Surrogate-model predictions for real and hypothetical materials (not calculations).

With ML-r2SCAN+rVV10, we obtain for melt-quenched amorphous lanthanum zinc oxide (Zn/(La+Zn) = 0.38) (remark: a learned potential made the glass) a formation energy E$_f$ of -3.0 eV atom⁻¹.